- rhombohedral Hf₁₂N₁₃ (hafnium nitride) (R3̄), (112̄0) surface plane: ML-DFT-r2SCAN vacuum work function 2.8 eV